Predictions of a model fitted to DFT (not calculations)

Calculations on strontium tungstate (101) on top of titanium dioxide (101) [I41/amd] with ML-r²SCAN+rVV10 (remark: this method failed a lab check) yield an ideal work of separation of 0.92 J m-2.

Calculations on Mg5SnBr12 [C2/m] with ML-r²SCAN+rVV10 yield a mh* of 2.31 mₑ.

With ML-r²SCAN+rVV10, quasi-harmonic to first order, we obtain for hexagonal SrMn [P-6m2] a r²SCAN orientation-averaged coefficient of linear thermal expansion at room temperature of 17.5 ppm/°C.

Calculations on a dilute As solute in La [Im-3m] with ML-r²SCAN yield an enthalpy of dissolution of the solute from its elemental form of -2.40 eV.

Calculations on triclinic C9H5N3S [P-1] with ML-r²SCAN+rVV10 yield a mh* of 4.6 mₑ.

With ML-r²SCAN, we obtain for hexagonal YNiIn [P-62m] a plasma energy ħω_p of 3.73 eV.

Calculations on hexagonal Ba6BiSbO10 [P63] with ML-HSE yield a high-frequency dielectric constant ε∞ of 3.80.

With ML-r²SCAN, with HSE06's ε∞, we obtain for hexagonal K3ScSi2O7 [P63/mmc] a static εr of 8.7.

With ML-r²SCAN, we obtain for a (010)-oriented surface of orthorhombic NbGaGe [Cmcm] an adsorption energy E_ads of H at the r2SCAN level of 0.02 eV.

With ML-HSE06+SOC, we obtain for Zn0.75Cd0.25S0.625Te0.375/MgS0.5625Se0.3125Te0.125 on Zn0.875Cd0.125Se(001) (remark: this method failed a lab check) a CBO (MgS0.5625Se0.3125Te0.125 relative to Zn0.75Cd0.25S0.625Te0.375) of 0.55 eV.

With ML-r²SCAN+U, we obtain for monoclinic Mn6OF11 [Cm] a mh* of 5.8 mₑ.

Calculations on Pd and Si on each other's sites in ZrPd2Si2 [I4/mmm] (charge: 0) with ML-r²SCAN yield a defect formation energy E_form of a closely spaced antisite pair of 1.88 eV.